Machine-learning estimates, not calculations

We ran ML-predicted DFT-HSE06 on a substitutional sodium impurity at the silicon site neighboring a substitutional germanium impurity at the silicon site (Na_Si–Ge_Si) in zinc-blende silicon carbide and found that its binding energy E_b for n-type limit, E_F = E_c (isolated defects minus complex) is -0.1 eV.
We ran surrogate DFT-HSE06 on a substitutional aluminum impurity at the hafnium site neighboring a substitutional silver impurity at the hafnium site (Al_Hf–Ag_Hf) in monoclinic hafnia (#14) and found that its binding energy E_b for (Ag_Hf–Al_Hf)⁻² from Ag_Hf⁻¹ + Al_Hf⁻¹ (isolated defects minus complex) is 0.87 eV.